SnP3/InGaAs2(001) interface by ML-r2SCAN with HSE06 band edges (remark: this method failed a lab check) -> Schottky barrier height for electrons -0.14 eV
RhSn/β-Ga2O3(010) interface by ML-r2SCAN with HSE06 band edges (remark: this method failed a lab check) -> Schottky barrier height for electrons 0.95 eV
ZrH/Ge(100) interface by ML-r2SCAN with HSE06 band edges (remark: this method failed a lab check) -> Schottky barrier height for electrons 0.47 eV
HfSi/β-Ga2O3(010) interface by ML-r2SCAN with HSE06 band edges (remark: this method failed a lab check) -> Schottky barrier height for electrons 0.10 eV
ErAu2/In2AsP(110) interface by ML-r2SCAN with HSE06 band edges (remark: this method failed a lab check; 4f levels left out) -> Schottky barrier height for electrons -0.21 eV
Ta2Ni/GaP(110) interface by ML-r2SCAN with HSE06 band edges (remark: this method failed a lab check) -> Schottky barrier height for electrons 1.18 eV
ErAs/H-terminated diamond(110) interface by ML-r2SCAN with HSE06 band edges (remark: this method failed a lab check; 4f levels left out) -> Schottky barrier height for electrons 4.32 eV
Hf2Ga on AlGaN2(10-10) by ML-r2SCAN with HSE06 band edges (remark: this method failed a lab check) -> Schottky barrier height for electrons 1.32 eV
Ni5Ga3/GaN(10-10) interface by ML-r2SCAN with HSE06 band edges (remark: this method failed a lab check) -> Schottky barrier height for electrons 1.20 eV
YZn12/β-Ga2O3(001) interface by ML-r2SCAN with HSE06 band edges (remark: this method failed a lab check) -> Schottky barrier height for electrons 0.25 eV
YIn3/AlN(0001) interface by ML-r2SCAN with HSE06 band edges (remark: this method failed a lab check) -> Schottky barrier height for electrons 2.34 eV
Mo/3C-SiC(110) interface by ML-r2SCAN with HSE06 band edges (remark: this method failed a lab check) -> Schottky barrier height for electrons 0.45 eV
BaGe/InAs(100) interface by ML-r2SCAN with HSE06 band edges (remark: this method failed a lab check) -> Schottky barrier height for electrons -0.66 eV
VIr on H-terminated diamond(001) by ML-r2SCAN with HSE06 band edges (remark: this method failed a lab check) -> Schottky barrier height for electrons 4.60 eV
GdSi2/diamond(110) interface by ML-r2SCAN with HSE06 band edges (remark: this method failed a lab check; 4f levels left out) -> Schottky barrier height for electrons 4.24 eV
Ir2P/CdSe(0001) interface by ML-r2SCAN with HSE06 band edges (remark: this method failed a lab check) -> Schottky barrier height for electrons -0.02 eV